Read every value below as a machine-learned estimate of what the stated method would give, not as a calculation or measurement. Some random noise has been added.

For a single Li atom replacing La and one Pd atom in place of a host La atom side by side in hexagonal La2O3 (remark: all defects neutral), the surrogate HSE06 defect-pair binding energy is -0.42 eV.
The surrogate HSE06 number for the pair dissociation energy (energy needed to split the neutral pair into isolated neutral defects) of an interstitial Fe atom paired with one Si atom in place of a host O atom at nearest-neighbour distance in tetragonal SrTiO3 is 3.0 eV.
The surrogate HSE06 result for the defect-defect binding energy of the W_Ca substitutional defect paired with a vacancy left by a missing Ca atom at nearest-neighbour distance in fluorite CaF2 (remark: all defects neutral) is about 7.8 eV.
For reference, the surrogate HSE06 binding energy for LaAlO3 in which a vacancy on the La sublattice has captured one Fe atom in an interstitial position (remark: all defects neutral) is about 6.4 eV.
In the case of Cu occupying one Be site and one F atom in place of a host O atom side by side in BeO (P63mc), the binding energy (neutral pair relative to its separate neutral parts, positive if bound) from surrogate HSE06 is 6.54 eV.
Turning to the product of the Ni_i defect falling into the V_Al defect in LaAlO3 (R-3c), the surrogate HSE06 pair binding strength (energy by which the neutral pair lies below its separate neutral constituents) amounts to about 7.7 eV.
Checked the surrogate HSE06 association energy (energy released on pairing, with all species neutral) for substitutional vanadium on the Ga site and a single Au atom replacing Ga on neighbouring sites in GaP and got 2.09 eV.
With the surrogate HSE06 functional, the binding energy (energy released when two neutral defects form a neutral pair) for Fe on the Zn sublattice in the first coordination shell of the S_i defect in InGaZnO4 works out to 2.5 eV.
Next is Si occupying one In site paired with a single Ga atom replacing In at nearest-neighbour distance in InP, where surrogate HSE06 puts the defect-pair binding energy (all species neutral, positive for attraction) at 0.08 eV.
The surrogate HSE06 value of the association energy (energy released on pairing, with all species neutral) for the Ta-on-Zn substitution immediately neighbouring the H interstitial in ZnTe is 2.2 eV.
Evaluating the binding energy (neutral pair relative to its separate neutral parts, positive if bound) for a defect pair in tetragonal SrTiO3 with Co at a site normally held by Ti next to the Bi_O substitutional defect with surrogate HSE06 gives 2.4 eV.
Checked the surrogate HSE06 neutral complex binding energy for Y occupying one Si site with a single H atom replacing C as its nearest neighbour in SiC (F-43m) and got about 3.1 eV.
